# ML estimates for real and hypothetical materials

ML-DFT-HSE06 run on Ta3B in Cmcm finished: predicted band gap Eg = 0.00 eV
ML-DFT-r2SCAN run on KYMo2O8 in P-1 finished: static dielectric constant κ = 10.0
ML-DFT-r2SCAN run on LiMnNiSi in F-43m finished: compression modulus = 128 GPa
ML-DFT-HSE06 run on AlSnF7 in P-31c, (0001) surface, from the bulk band edges finished: ionisation energy = 12.06 eV
ML-r2SCAN+rVV10 with HSE06 band edges run on As2Se2S in C2/m, point defect F_S, in the growth limit that most favours this defect (remark: further charges may be stable) finished: formation energy for EF in the middle of the band gap = 0.61 eV
ML-r2SCAN+rVV10 with HSE06 band edges run on Cu3Au(111) on top of Al2SiO5(101) finished: barrier height ΦBn = 3.01 eV
ML-DFT-r2SCAN run on Nb in Im-3m, dilute Ru solute finished: solution energy relative to the elemental solute = -1.14 eV
ML-DFT-r2SCAN run on ordered SrCu2Sb1.5As0.5 in P4/mmm, (114) surface finished: E_surf = 0.57 J/m2
ML-r2SCAN+rVV10 with HSE06 band edges run on orthorhombic IrSi(010) on top of trigonal GeO2(10-10) (remark: this method failed a lab check) finished: barrier height ΦBn = 1.48 eV
ML-DFT-HSE06 run on Ag2TeI4 in P1 finished: predicted band gap Eg = 1.94 eV
ML-DFT-r2SCAN run on Mg6ScZn11Au3 in Immm finished: plasma frequency ωp = 4.90 eV
ML-r2SCAN+U run on CoIrF6 in R-3, (11-23) surface, from the bulk band edges finished: ionisation energy = 7.52 eV
ML-DFT-r2SCAN run on Na2Li2ZrS4 in C2/m finished: CBM effective mass = 0.65 m₀
ML-DFT-r2SCAN run on Mg2Hf4CN in P-3m1 finished: electron-phonon resistivity at 300 K = 31.4 μΩ cm
ML-DFT-HSE06 run on Cu2AlTe3 in Cc finished: predicted band gap Eg = 0.00 eV
ML-DFT-HSE06 run on La24CoTi7O48 in Cm finished: predicted band gap Eg = 1.73 eV
ML-DFT-r2SCAN run on LaSr3BiO6 in C2/m (remark: without LO-TO splitting) finished: top zone-centre optical mode = 506 cm^-1
an ML model of a dielectric-dependent hybrid + spin-orbit coupling run on junction between PbSnO3 and SrZrO3 (substrate: BaSnO3(001)) (remark: this method failed a lab check) finished: barrier height for electrons going from PbSnO3 to SrZrO3 = 2.00 eV
ML-r2SCAN+rVV10 run on HBrO3 in P2_12_12_1 (remark: without LO-TO splitting) finished: top zone-centre optical mode = 3198 cm^-1
ML-DFT-HSE06 run on Cs2Rb2Ge3Se5S3 in I-4m2 finished: optical dielectric constant = 3.94
ML-DFT-r2SCAN run on Ag in Fm-3m, dilute Mn solute finished: solution energy relative to the elemental solute = 0.21 eV
ML-r2SCAN with HSE06's shift run on melt-quenched amorphous Al–Te–O (29.4 at.% Al, 8.8 at.% Te and 61.8 at.% O) (remark: a learned potential made the glass; this method failed a lab check) finished: predicted Tauc gap = 4.23 eV
ML-DFT-r2SCAN run on Ga3Be on amorphous Al2O3 (remark: a learned potential made the glass) finished: work of adhesion Wad for rigid separation = 1.17 J/m2
ML-r2SCAN+rVV10 run on melt-quenched amorphous Hf–Si–Ba–O–N (26.8 at.% Hf, 9.4 at.% Si, 1.5 at.% Ba, 39.3 at.% O and 23.1 at.% N) (remark: a learned potential made the glass) finished: volumetric mass density = 8.01 g/cm³
ML-r2SCAN+rVV10 run on C5H3FAuBr2O2 in Pbcm finished: CBM effective mass = 3.2 m₀
ML-DFT-r2SCAN run on YSc7 in Immm, (120) surface finished: E_surf = 1.22 J/m2
ML-r2SCAN with hybrid band edges run on Al0.8Si0.2O0.64N0.64/InAlAs2 heterojunction (remark: a learned potential made the glass; this method failed a lab check) finished: electron tunneling barrier = 1.64 eV
ML-r2SCAN+rVV10 run on ordered Na0.5Li1.5ZrB2O6 in Cm finished: CBM effective mass = 2.02 m₀
ML-RPBE run on Pd4CuSi in Pnma, (110) surface finished: work function φ = 4.54 eV
ML-DFT-r2SCAN run on Ba3Zn2O5 in Immm, (112) surface, from the bulk band edges finished: ionisation energy = 3.34 eV
ML-DFT-r2SCAN run on BaPdO3 in Pm-3m finished: compression modulus = 147 GPa
ML-r2SCAN+rVV10 run on Cu16Cd8HfSn7S32 in I-42m finished: predicted band gap Eg = 0.45 eV